# ML estimates for possibly hypothetical materials (not simulated directly)

monoclinic Na4Li2GeSbS2 (Pm, monoclinic), interchange of one Li atom and one S atom, charge: 0
functional: ML-r2SCAN
antisite pair formation energy (nearby sites): 2.3 eV

rhombohedral SmGaCuSn3 intermetallic (R3m, rhombohedral)
functional: ML-r2SCAN
bulk modulus B: 66 GPa